Bi0.44Sb0.56 features an ML-estimated total thermal conductivity of 4.0 W/(m K).